compound	space group	system	theory	remark	result
Mn2V15Cr2Ga3Fe3	Pmmn	-	ML-DFT-r2SCAN	probably metallic, and in good metals electrons carry most of the heat	minimum lattice thermal conductivity 1.3 W/(m K)
Ta2PdNi	P4/mmm	-	ML-DFT-r2SCAN	-	universal anisotropy index 2.5
SrMgV2O7	P21/c	-	ML-DFT-r2SCAN	-	vibrational free energy (298 K) 46 meV/atom
Ca4V4Fe3IrRu4	P2/m	-	ML-DFT-r2SCAN	-	mean interband ε2 from 800 to 2500 nm 37
CaYFe4Si4	P4/mmm	-	ML-DFT-r2SCAN	-	magnetisation 0.69 T
lithium stannate	C2/c	-	ML-DFT-r2SCAN	-	electron mass (along c) 0.4 m_e
Y3Au4P4F2	I4/mmm	-	ML-DFT-r2SCAN	-	rms Fermi velocity 5.4 ×10⁵ m/s
strontium tetrachloroaluminate	P2/c	-	ML-r²SCAN+rVV10 and HSE06	-	total infrared intensity 2014 km/mol
FeTa3Se6	P6322	-	ML-DFT-r2SCAN	-	highest phonon frequency 268 cm-1
Ba3EuBr8	R-3m	-	ML-r²SCAN+U+rVV10 shifted to the HSE06 gap	-	birefringence at 589 nm 0.025
HfCuAs2	P4/nmm	neutral vacancy on the arsenic sublattice, As-rich limit	ML-DFT-r2SCAN	-	change of net moment 0.0 μB
CdS0.1875Se0.8125/In0.875Ga0.125As on AlP(001)	-	-	ML-HSE06 + spin-orbit coupling	-	predicted second layer's gap 0.37 eV